Crystal, Space group, Case, Functional, Remark, Result
PdNiTc8, Amm2, (110) face, ML-r²SCAN, -, work function 4.55 eV
"AlxGa1−xN (x = 0.4375)/In0.1875Al0.375Ga0.4375N, coherently strained to (0001)-oriented ZnO", -, -, ML-HSE06 + SOC, this method failed a lab check, VBM of Al0.4375Ga0.5625N relative to In0.1875Al0.375Ga0.4375N -0.12 eV
LuSi on AlN(0001), -, -, ML-r²SCAN, -, specific interface energy γi 1.83 J/m2
Au2MnZr, P4/nmm, -, ML-r²SCAN, -, formation energy from the elements -0.45 eV per atom
Al8Sc8Y3La2Ca3, P3m1, -, ML-r²SCAN, -, Drude plasma energy ħΩ_p 1.52 eV
Al2Ru, I4/mmm, (110) face, ML-r²SCAN, -, surface formation energy 1.99 J/m2
rutile-type CuF2, P42/mnm, -, ML-r²SCAN, -, average linear thermal expansion coefficient at 300 K 12.8 ppm/°C
SrAs3Pb2F21, P1, -, ML-r2SCAN and r2SCAN+rVV10, -, static εr 10.0
La3BiCu2O8, Amm2, "neutral Cu vacancy, Cu-rich", ML-r²SCAN, -, defect formation energy 1.57 eV
InZnBaOF5, P-1, -, ML-HSE06, -, estimated bandgap 4.31 eV
SrCr3Si, Pmma, -, ML-PBEsol, -, bulk resistivity at room temperature 76 μΩ-cm
ZrPbTl2Se4, C2/c, -, ML-r2SCAN+rVV10, -, mh* 0.306 m_0
Rh, Fm-3m, dilute Pd solute, ML-r²SCAN, -, solution enthalpy referenced to the pure solute element 0.32 eV
Cu with Se in solid solution (500 K), -, -, ML-r²SCAN, -, ΔG_seg at grain boundaries -0.83 eV
Li7Sb3S11, P-1, -, ML-r²SCAN, -, formation energy from the elements -0.89 eV per atom
Ta3O2, I4/mmm, (105) face, ML-r²SCAN, -, surface formation energy 2.03 J/m2